# Predictions of a model fitted to DFT for possibly hypothetical materials

orthorhombic yttrium cobaltite, (101) face, from the bulk band edges by ML-HSE06 → E_vac − E_VBM 6.72 eV
Ca3Sn2O7 in Cmcm, (001) surface, from the bulk band edges by ML-HSE06 → E_vac − E_VBM 7.35 eV
Na2Ca3CeSe6 in C2/m, #12, (31-2) face, from the bulk band edges by ML-r2SCAN+rVV10 → E_vac − E_VBM 5.30 eV
Mg16SnSi7O32 in Cm, #8, (22-1) face, from the bulk band edges by ML-HSE06 → E_vac − E_VBM 7.65 eV
Cs2Mo7O22 in C2/c, (010) surface, from the bulk band edges by ML-r2SCAN → E_vac − E_VBM 7.31 eV
MgBeZn2CdTe5 in Fdd2, #43, (101) face, from the bulk band edges by ML-HSE06 → E_vac − E_VBM 5.74 eV
Ca2Zn2Sb2O in P6_3/mmc, #194, (10-10) face, from the bulk band edges by ML-r2SCAN → E_vac − E_VBM 3.63 eV
Ce(CO3)2 in I-42d, #122, (106) face, from the bulk band edges by ML-HSE06 → E_vac − E_VBM 8.65 eV
La2SnS4 in C2/m, #12, (10-1) face, from the bulk band edges by ML-r2SCAN+rVV10 → E_vac − E_VBM 4.70 eV
LiSrScF6 in P-31c, (10-10) surface, from the bulk band edges by ML-HSE06 → E_vac − E_VBM 10.36 eV
BiMoO4F in C2/m, #12, (001) face, from the bulk band edges by ML-HSE06 → E_vac − E_VBM 8.86 eV
Si3SbO7 in P-1, (001) surface, from the bulk band edges by ML-r2SCAN → E_vac − E_VBM 5.87 eV
BaZrSe2S in P4_2/mcm, #132, (102) face, from the bulk band edges by ML-r2SCAN → E_vac − E_VBM 5.64 eV
La3GaTe6 in Cmc2_1, #36, (100) face, from the bulk band edges by ML-HSE06 → E_vac − E_VBM 4.89 eV
BaTiO3 (barium titanate) in Pnma, #62, (102) face, from the bulk band edges by ML-r2SCAN+rVV10 → E_vac − E_VBM 5.78 eV
BaSnF6 (barium hexafluorostannate) in Cmme, #67, (001) face, from the bulk band edges by ML-HSE06 → E_vac − E_VBM 10.44 eV